These calculated values have been blurred a little, so none is exact.

The E<sub>seg</sub> at the most stable site that approximate r2SCAN assigns to W with Ti in solid solution (800 K) is about -0.03 eV.
When a vacancy of O next to a vacancy of O in HfSiO4 (I41/amd) is treated with approximate HSE06, the (0/−2) CTL below the CBM is about 1.1 eV.
Within approximate HSE06, the pairing energy (> 0 is attractive) for neutral pair from neutral constituents for Ga on Ge's site next to N on Ge's site in diamond-cubic Ge (Fd-3m) comes to about 1.27 eV.
Within approximate HSE06, the dopant energy at the interface relative to that in bulk Si<sub>0.75</sub>Ge<sub>0.25</sub> for H as an interstitial at the interface of Si on Si0.75Ge0.25(001) (1.66×10¹⁴ per cm²) (remark: the alloy is an ordered stand-in) comes to -0.03 eV.
Based on approximate r2SCAN, the (+2/+1) CTL above the VBM for the vacancy-N pair (VO–NO) in β-Ga<sub>2</sub>O<sub>3</sub> is estimated at about 0.4 eV.
Entry for cubic CrN(100) on cubic Mg<sub>3</sub>NF<sub>3</sub>(100): approximate r2SCAN+rVV10 with HSE06 band edges ΔE<sub>c</sub> (CrN relative to Mg<sub>3</sub>NF<sub>3</sub>) = -1.72 eV.
As for InP/In0.5625Al0.0625Ga0.375As on InP(110), the ΔE<sub>c</sub> (In<sub>0.5625</sub>Al<sub>0.0625</sub>Ga<sub>0.375</sub>As relative to InP) with approximate HSE06+SOC comes out at -0.17 eV.
In the approximate HSE06 description of Cl<sub>i</sub> diffusion in AlN (P6<sub>3</sub>mc, hexagonal, wurtzite, +1 charge state), the 3D migration energy barrier E<sub>m</sub> is about 1.2 eV.
The short answer is that the approximate r2SCAN+rVV10 with HSE06 band edges ΔE<sub>v</sub> (WSi<sub>2</sub>N<sub>4</sub> relative to InOCl) for an InOCl/WSi<sub>2</sub>N<sub>4</sub> van der Waals heterostructure (remark: this method failed a lab check: barrier for holes) is about 3.01 eV.
The Schottky barrier to the valence band obtained with approximate r2SCAN+rVV10 with HSE06 band edges for P4/mmm TaRu(101) on I4/mmm Sr2TiO4(001) (remark: this method failed a lab check: a barrier's change between two metals on one substrate) is 3.9 eV.
For the dopant energy at the interface relative to that in bulk Si<sub>0.5</sub>Ge<sub>0.5</sub> for an interstitial Cu atom at the Si<sub>0.5</sub>Ge<sub>0.5</sub>-on-Si(110) interface (1.19×10¹⁴ per cm²) (remark: the alloy is an ordered stand-in), the approximate r2SCAN value is -0.3 eV.
In the case of the In-doped a-Ti<sub>0.50</sub>(Si,Ge)0.50/Si<sub>0.5</sub>Ge<sub>0.5</sub> junction (dopant in place of Ge at film site 1, adjacent to 5 Ti and 1 Ge, sample 13), the ΔSBH for electrons from approximate HSE06+SOC is -0.09 eV.
With the approximate r2SCAN functional, the average segregation energy per defect for the Σ3(112) grain boundary of rhodium with solute O in interstice 2 works out to about -0.8 eV.
If approximate r2SCAN is used for a Sc vacancy (VSc) in bixbyite Sc<sub>2</sub>O<sub>3</sub>, the resulting metastable (−1/−2) CTL above the VBM is 1.11 eV.
Within approximate r2SCAN (VASP, on a learned potential's structure, cutoff ev: 450, mesh ang: 32, semicore: True), the average segregation energy per defect for a (10-13) grain boundary in Ru with interstitial O at site 1 comes to about -1.47 eV.
For the ΔE<sub>v</sub> (AlAs<sub>0.5625</sub>Sb<sub>0.4375</sub> relative to InP) for AlSb<sub>0.4375</sub>As<sub>0.5625</sub>/InP, coherently strained to (110)-oriented InP, the approximate HSE06+SOC value is about 0.46 eV.
What does approximate r2SCAN+rVV10 with HSE06 band edges give for the ΔE<sub>c</sub> (AlNbO<sub>4</sub> relative to LuNiSb) of monoclinic AlNbO<sub>4</sub>(110) on cubic LuNiSb(110)? 0.3 eV.
